Please note that all values here are machine-learned estimates of the indicated method's results, not actual calculations or measurements. Some random noise has been added.

The entry for a cluster of two Te substituted next to a vacancy in Ge with interstitial Ru attached records the ML-HSE06 attachment energy (one extra neutral interstitial joining a neutral cluster, positive if bound) as 2.62 eV.
In ML-r2SCAN, the bulk-to-interface transfer energy (dopant energy at the best interface site minus that in the semiconductor) associated with the Ca5Ge3/SiGe(001) interface with the S interstitial (remark: an idealized interface) is about -4.90 eV.
At the ML-HSE06 level, the defect-pair binding energy for the first-neighbour pair formed by interstitial Ni and F at an interstitial site in AlAs (remark: all defects neutral) is 1.25 eV.
Going by ML-HSE06, the pair dissociation energy (energy needed to split the neutral pair into isolated neutral defects) for a pair of adjacent defects in orthorhombic Si2N2O comprising an extra vanadium atom between lattice sites and C at a site normally held by O should be 5.63 eV.
For a substitutional Bi atom where Hf4CuSi4 (relaxed from COD 7213544) meets SiGe(110) (remark: an idealized interface), the ML-r2SCAN energy of segregation (dopant at the optimal interface site minus dopant in the semiconductor) is about -1.55 eV.
Turning to the Hf(0001)/Pd2Si(11-21) (Fe2P structure) junction incorporating Ti impurities at 2.8e14 cm⁻² (remark: not checked against measurements), the ML-r2SCAN relaxed film-substrate work of separation amounts to about 3.2 J/m2.
Modelling Si on a host lattice site adjacent to the C_i defect in Ge (Fd-3m) with ML-HSE06, one finds that the pairing energy (isolated neutral defects minus neutral pair, positive if bound) is 0.99 eV.
Estimated pair binding strength (energy by which the neutral pair lies below its separate neutral constituents) for the Fe-on-Si substitution with substitutional Co as its nearest neighbour in silicon (ML-HSE06): 0.9 eV.
For the energy of segregation (dopant at the optimal interface site minus dopant in the semiconductor) of interstitial Ta where amorphous La0.6Al0.4O1.5 meets Ge(001) (remark: an idealized interface; a learned potential made the glass), ML-r2SCAN yields about -6.8 eV.
